Values estimated by a neural network for materials that may not exist (not first-principles results):

ML-HSE06+SOC gives the In0.3125Ga0.6875As0.75Sb0.25/Al0.8125Ga0.1875As0.125P0.875 interface grown on GaAs(001) (remark: this method failed a lab check) a valence band discontinuity ΔE_v (positive if higher in In0.3125Ga0.6875As0.75Sb0.25) of 1.25 eV.